Surrogate-model predictions

tungstenite (WS2) [P63/mmc], substitutional F on the S site immediately neighbouring an extra Fe atom between lattice sites; ML-predicted HSE06 (remark: shallow levels aren't counted); +1/0 ionization level above the VBM 1.09 eV
4H-SiC, single Cl interstitial and the Ti-on-Si substitution side by side; ML-estimated HSE06 (remark: shallow levels aren't counted); E(0/-1) − E_VBM 2.5 eV
corundum (Al2O3), Hf on Al's site next to Sb on Al's site; estimated HSE06 (remark: shallow levels aren't counted); transition level for -1/-2 relative to the VBM 7.36 eV
zinc-blende GaAs, F on As's site next to Te on As's site; surrogate HSE06 (remark: shallow levels aren't counted); thermodynamic charge transition level (+1/-1) from the valence band 1.03 eV
wurtzite AlN, complex of manganese replacing an aluminum atom and rhenium replacing an aluminum atom; surrogate HSE06 (remark: shallow levels aren't counted); transition level above valence band (+1/0) 2.43 eV
h-BN, carbon atom occupying a nitrogen site next to iron on the boron site; ML-estimated HSE06 (remark: shallow levels aren't counted); thermodynamic +1/0 level above the valence band 0.48 eV
Si2N2O [Cmc21], first-neighbour pair formed by Ge occupying one Si site and the Sr-on-Si substitution; surrogate HSE06 (remark: shallow levels aren't counted); ε(-1/-2) − E_V 2.6 eV
rutile GeO2, Ga_Ge-Ni_i pair; ML-HSE06 (remark: shallow levels aren't counted); 0/-1 charge-state transition energy above the VBM 3.5 eV